According to ML-r2SCAN meta-GGA, La2 Rh4 Sn3 Ti1 (P-4m2) has a modulus of rigidity of 28.7 GPa.
At the ML-r2SCAN meta-GGA level, N1 Ta1 Ti1 (Pnma) shows a modulus of rigidity of 122 GPa.
At the ML-r2SCAN meta-GGA level, Cu2 Ir1 Y2 (C2/m) shows a modulus of rigidity of 29.5 GPa.
According to ML-r2SCAN meta-GGA, Sc2H2S (P63/mmc) has a modulus of rigidity of 76 GPa.